A fitted model's guesses for possibly hypothetical materials (not calculations).

Q: What does ML-r²SCAN give for BaCaS2O6 [Cc]?
A: The vibrational free energy F_vib at T = 298 K is 37 meV/atom.